PdRhZnGa in F-43m by ML-r2SCAN => formation energy per atom -0.61 eV atom⁻¹
Mg(10$\bar{1}$0)/Cs$_2$PbCl$_6$(110) Schottky contact by ML-r2SCAN+rVV10 with HSE06 band edges (remark: this method failed a lab check) => E$_c$ − E$_F$ at the interface -0.33 eV
MoO$_7$WZr in P2$_1$, monoclinic by ML-r2SCAN+rVV10 => formation energy per atom -2.65 eV atom⁻¹
CCl$_3$Cs$_4$N in Aem2, orthorhombic by ML-r2SCAN => ε$_{inf}$ 2.50
CHf$_6$LuN$_2$Tm$_3$ in R$\bar{3}$, rhombohedral by ML-PBEsol => formation energy per atom -0.71 eV atom⁻¹
LaMg$_4$S$_5$ in I4/mmm, tetragonal by ML-r2SCAN => incompressibility 75 GPa
Sb(0001) bonded to Sb$_2$O$_3$(100) by ML-r2SCAN+rVV10 with HSE06 band edges => E$_c$ − E$_F$ at the interface 1.55 eV
RbAl9As8Te2 in I-4m2 by ML-HSE06 => estimated electronic band gap 1.47 eV
Ca$_4$LaSr in P4/mmm, tetragonal by ML-r2SCAN => modulus of rigidity 9.7 GPa
YCo3C3 in P-31m by ML-r2SCAN => formation energy per atom -0.05 eV atom⁻¹
Ca$_2$HfS$_4$ (100) in Pbam, orthorhombic, from the bulk band edges by ML-HSE06 => ionization potential (IP) 6.11 eV
a-Ge–Te–Se (22 at.% Ge, 15 at.% Te and 63 at.% Se) by ML-r2SCAN+D3 (remark: a learned potential made the glass) => form. energy -0.10 eV atom⁻¹
Zn2In2Ge in P-3m1, (10-11) surface by ML-RPBE => hydrogen adsorption energy calculated with the RPBE functional 0.45 eV
Br$_4$Cl$_2$Fr$_2$Te in P2$_1$2$_1$2, orthorhombic by ML-HSEsol => ε$_{inf}$ 3.61
Ca$_2$RhS$_5$ in Pna2$_1$, orthorhombic by ML-HSE06 => estimated electronic band gap 0.93 eV
Ba$_2$Ge$_2$IrRh (001) in P$\bar{4}$m2, tetragonal by ML-RPBE => carbon adsorption energy calculated with the RPBE functional 3.60 eV